Estimates, from a fitted model

Columns: ML-estimated Debye characteristic temperature [K]; ML-estimated formation enthalpy [eV/atom]
Pt0.21Re0.79: 394 -0.17
MnAlCu0.5Au1.5: 218 -0.31
DyLuO3: 395 -3.9
TbZnOs: 239 -0.34
Mo5P1.9B1.1: 497 -0.47
V8Te41: 136 -0.17
F: 157 -0.22
BW3: 426 -0.18
tetragonal BaCo2S2 (I4/mmm, #139): 319 -1.0
Ba2GdIrO6: 370 -2.6
Hf2.68Ni2Sn0.32: 283 -0.54
BaP2Pd2: 263 -0.9
KAlSi: 353 -0.20
Cs4Pt2O: 102 -0.63
RbSm(SO4)2: 335 -2.4
SrAl2Cr4S10: 372 -1.2
monoclinic V2Mn0.17Ni0.68Se4 (C2/m, #12): 262 -0.79
WP0.8B3.4: 710 -0.36
Mn1.36Nb1.64: 412 -0.13
Re25Nb21: 355 -0.27
Na5GaCo4Ge5: 276 -0.21
Zr5Ge1.88Ru1.12: 318 -0.76
RbZnSb0.02As0.98: 235 -0.54
Ba10Ti3ZnGeS19: 251 -2.0